Every entry in this file is a machine-learned estimate of what the listed functional would return, not a calculated or measured result. Some random noise has been added.

The estimated r2SCAN value of the work of separation (relaxed, with the impurity staying on whichever surface gives the lower energy) for Au(111) on Sr-ended orthorhombic perovskite-type SrHfO3(101) with 1.2e15 O atoms per square centimetre trapped beneath the film (remark: not checked against measurements) is about 0.8 J/m².
At the estimated HSE06 level, the binding energy for the 1NN complex of a single Cd atom replacing Ge with one Ca atom in place of a host Si atom in SiGe (F-43m) (remark: all defects neutral) is 1.8 eV.
We report the estimated HSE06 pair dissociation energy (energy needed to split the neutral pair into isolated neutral defects) for one Ni atom in an interstitial position as a nearest neighbour of the Ba-on-Ge substitution in germanium as 1.98 eV.
Estimated HSE06 puts the pair binding energy (neutral charge states, negative if unbound) for a pair of adjacent defects in Si comprising the Co-on-Si substitution and substitutional Ga on the Si site at -0.01 eV.
In this work, the neutral-pair binding energy (positive when the pair is more stable than its separate neutral parts) for the nearest-neighbour configuration of an adsorbed N atom and a single Ag adatom in monolayer WS2 at the estimated HSE06 level is 1.48 eV.
Note that the estimated HSE06 pair binding energy (neutral charge states, negative if unbound) for substitutional Au on the Ga site adjacent to the N vacancy in wurtzite GaN is about 5.1 eV.
The estimated r2SCAN prediction for the work of separation (relaxed separated slabs minus the joined interface, per unit area, with the impurity on its preferred side) of Sn(100) on V-ended V2AlC(0001) (211 MAX structure) with 7.0e14 atoms/cm² of N trapped beneath the film (remark: not checked against measurements) is 0.9 J/m2.
